# Values estimated by a neural network for known or invented materials

Calculations on Ti2SSe2 (C2/m) with ML-r²SCAN+rVV10 yield an intraband plasma frequency of 2.1 eV. Calculations on TaAu₁₂ (I4/mmm) with ML-r²SCAN yield an intraband plasma frequency of 4.7 eV. With ML-r²SCAN, we obtain for HfTiS (C2/m) an intraband plasma frequency of 2.8 eV. Calculations on GdPd (Cmcm) with ML-r²SCAN yield an intraband plasma frequency of 4.4 eV. Calculations on Hf₅Sn₄ (P6₃/mcm) with ML-r²SCAN yield an intraband plasma frequency of 3.0 eV. Calculations on ordered Au₂In₀.₅Ga₀.₅ (Cm) with ML-r²SCAN yield an intraband plasma frequency of 6.3 eV. With ML-r²SCAN, we obtain for Sc₆NbAl₂ (P-62m) an intraband plasma frequency of 2.2 eV. With ML-r²SCAN, we obtain for Sc₂PtSb (Amm2) an intraband plasma frequency of 3.1 eV.